Estimated by a model fitted to DFT

Crystal & Method & Remark & Result \\
\hline
Cmcm BaZnOS(010) on Pnma CaH2(011) & estimated r2SCAN+rVV10 & - & ideal work of separation (W_sep) 0.53 J/m^2 \\
P3121 Te(10-10) on P42/mnm GeO2(110) & estimated r2SCAN+rVV10 & - & ideal work of separation (W_sep) 0.36 J/m^2 \\
R32 Ni3S2 (01-12)/Pm-3m PrCd (100) & estimated r2SCAN+rVV10 & - & ideal work of separation (W_sep) 3.41 J/m^2 \\
Pm-3n W (110)/C2/m NbSb2 (20-1) & estimated r2SCAN+rVV10 & - & ideal work of separation (W_sep) 3.36 J/m^2 \\
Ir(001) on N-ended TaN(10−12) (tungsten carbide structure) & estimated r2SCAN+rVV10 & this method has passed no lab check, and failed one on pairs that react & separation work 3.18 J/m^2 \\
Fddd TiSi2 (111)/P2_1/c Ba2TiO4 (001) & estimated r2SCAN+rVV10 & this method failed a lab check: work of separation & ideal work of separation (W_sep) 1.04 J/m^2 \\
R-3m Bi2Te2Se (0001)/P-3m1 CaI2 (0001) & estimated r2SCAN+rVV10 & - & ideal work of separation (W_sep) 0.21 J/m^2 \\
Cmcm TaB (111)/P6_3/m Nb3Te4 (10-10) & estimated r2SCAN+rVV10 & - & ideal work of separation (W_sep) 2.05 J/m^2 \\
P4/mbm Hf3Ge2 (110)/I4/mcm Ta5Si3 (101) & estimated r2SCAN+rVV10 & - & ideal work of separation (W_sep) 4.24 J/m^2 \\
P2_1/m Ir4Si5 (001)/P6_3/mmc YCuO2 (11-20) & estimated r2SCAN+rVV10 & this method failed a lab check: work of separation & ideal work of separation (W_sep) 2.29 J/m^2 \\
Pmmn Cu3Sn (021)/Cmcm KCuO2 (010) & estimated r2SCAN+rVV10 & this method failed a lab check: work of separation & ideal work of separation (W_sep) 0.74 J/m^2 \\
Pm-3n V3Sb (111)/P6_3/mmc Al5C3N (0001) & estimated r2SCAN+rVV10 & this method failed a lab check: work of separation & ideal work of separation (W_sep) 2.62 J/m^2 \\
Fm-3m Ag (100)/Cmcm FeAl6 (001) & estimated r2SCAN+rVV10 & - & ideal work of separation (W_sep) 2.07 J/m^2 \\
Pmn21 TaIrTe4(001) on P-62m Pd2Si(0001) & estimated r2SCAN+rVV10 & - & ideal work of separation (W_sep) 1.21 J/m^2 \\
P2/c InNbO4 (110)/Immm CsS (101) & estimated r2SCAN+rVV10 & - & ideal work of separation (W_sep) 0.77 J/m^2 \\
P-6m2 MoC(10-10) on P63/mmc Er(0001) & estimated r2SCAN+rVV10 & - & ideal work of separation (W_sep) 4.65 J/m^2 \\